Neural-network predictions for real and hypothetical materials:

crystal  symmetry  functional  predicted minimum direct band gap with spin-orbit coupling [eV]
S53W26  No. 1  ML-DFT-HSE06  1.47